Surrogate-model predictions for materials that may not exist (not calculations)

Compound, Space group, Theory, Incompressibility [GPa]
Pt₂Sn₇Fe₇Ti₈O₄₈, P1̄, ML-DFT-r2SCAN, 196
(IO2F)2·HF, P1, ML-r²SCAN+rVV10, 25.0
Hf12PbGe4C6Si, P-6, ML-DFT (LDA), 172
PtIr₂ZnBa₄N₂, R3̄, ML-DFT-r2SCAN, 66